Task: estimate the ML-r2SCAN+rVV10 shifted to the HSE06 gap result for Au1 Np1 O5 (space group C2/c, no. 15).
Answer: optical birefringence (λ → ∞) 0.51

Task: estimate the ML-DFT (r2SCAN) result for Ba1 Mg2 Pb2 (space group P4/nmm, no. 129).
Answer: C44 25.0 GPa

Task: estimate the ML-r2SCAN+rVV10 result for Cu(111) in contact with TiO<sub>2</sub>(100) (rutile structure).
Answer: interlayer distance at the interface 1.87 angstrom

Task: estimate the ML-DFT (r2SCAN) result for Rh2WTi4 (space group C2/m).
Answer: heat of formation with spin-orbit effects included -0.50 eV atom⁻¹

Task: estimate the ML-r2SCAN+rVV10 result for Ra3HfTe5 (space group I4/mcm).
Answer: vibrational Helmholtz energy A<sub>vib</sub> at 1000 K -597 meV per atom

Q: What does ML-r2SCAN + SOC give for C<sub>8</sub>H<sub>8</sub>N<sub>2</sub>O<sub>2</sub> (space group P-1, no. 2)?
A: The conduction-electron spin splitting is 0.0 meV.

Q: What does ML-DFT (r2SCAN) give for ScMn2Pd8 (space group C2/m)?
A: The C66 is 75.7 GPa.

Task: estimate the ML-r2SCAN+rVV10 shifted to the HSE06 gap result for ordered K<sub>0.2</sub>Cs<sub>0.8</sub>Cl (space group I4/m, no. 87).
Answer: refractive index at a wavelength of 589 nm 1.59

Q: What does ML-DFT (r2SCAN) give for Cu2 Mg3 Rh1 Zr3 (space group P-1, no. 2)?
A: The tensile modulus is 96 GPa.

Q: What does ML-r2SCAN+rVV10 give for In2 S5 Si1 (space group Pc, no. 7) (temp. 300 K)?
A: The κ<sub>L</sub> at 100 nm grain size is 0.98 W/mK.

Task: estimate the ML-DFT (r2SCAN) result for CuMg2F8 (space group C2).
Answer: estimated direct-gap volume deformation potential a<sub>V</sub> 0.14 eV

Q: What does ML-DFT (r2SCAN) give for Ac1 Na1 O8 W2 (space group I-4, no. 82)?
A: The m*<sub>pol</sub> (electron) is 7.5 m0.

Q: What does ML-DFT (r2SCAN) give for Ca1 Mg14 Mn1 O16 (space group P4/mmm, no. 123)?
A: The electron effective mass m<sub>e</sub>* along the c direction is 0.39 m0.

Task: estimate the ML-DFT (r2SCAN) result for Al1 Fe13 Y6 (space group I4/mcm, no. 140).
Answer: energy by which FM order is favored over the best competing order 18 meV per magnetic atom

Q: What does ML-DFT (r2SCAN) give for ZrNi3Zn9 (space group C2/m)?
A: The energy of the lowest plasmon mode is 13.8 eV.

Task: estimate the ML-hybrid DFT (HSE06) result for F6 K4 Sr1 (space group R-3c, no. 167).
Answer: RI 1.374